Machine-learning estimates, not calculations

formula; space group; case; functional; remark; result
α-Al2O3; -; W occupying one Al site immediately neighbouring the S-on-O substitution; ML-estimated HSE06; shallow levels aren't counted; transition level above valence band (-1/-2) 7.21 eV
baddeleyite-type HfO2; -; nearest-neighbour pair of the Hf monovacancy and the Ag-on-Hf substitution; ML-HSE06; -; energy lowering upon pairing, Ag_Hf(-3) + v_Hf(-2) → Ag_Hf–v_Hf(-5) 0.03 eV
HfSiO4; I41/amd; complex of Mg substituting for Hf and a Si atom occupying a Hf site; surrogate HSE06; -; binding energy at E_F = the conduction band's bottom -0.95 eV
α-SnO; P4/nmm; Mg at a site normally held by Sn and K substituting for Sn side by side; ML-HSE06; -; fixed-charge binding energy (q = 0) 0.41 eV
wurtzite GaN; -; Mn_int in charge state 0; ML-estimated r2SCAN; -; hopping barrier for long-range diffusion 0.9 eV
monoclinic ZrO2; -; Be_i defect directly beside the Cr_i defect; surrogate HSE06; -; equilibrium binding energy at the conduction band's bottom 0.62 eV
SiC; F-43m; vanadium migration by the interstitial mechanism, 3C, charge +1; surrogate r2SCAN meta-GGA; -; migration barrier 2.76 eV
β-Ga2O3; -; In on Ga's site next to Sr on Ga's site; ML-HSE06; -; binding energy (positive if they attract) (between neutral defects) 0 eV
α-quartz SiO2; -; single Sc atom replacing Si in the first coordination shell of C substituting for O; surrogate HSE06; shallow levels aren't counted; -1/-2 thermodynamic level (from VBM) 5.6 eV
ZnO; -; vacancy-assisted In on Zn sites (with V_Zn) in the -1 charge state, wurtzite; surrogate HSE06; -; hopping barrier for long-range diffusion 1.27 eV
diamond cubic Si; Fd-3m; Co atom at an interstitial site beside P on the Si site; estimated HSE06; shallow levels aren't counted; CBM-referenced depth of ε(+1/0) 0.29 eV
ZrSiO4; -; Hf interstitial, q = +2, zircon-type; ML-r2SCAN; -; activation energy for migration 0.62 eV
HfZrO4; Pc; Fe_i defect directly beside an interstitial O atom, an ordered alloy; estimated HSE06; shallow levels aren't counted; 0/-1 level below the conduction band minimum 2.53 eV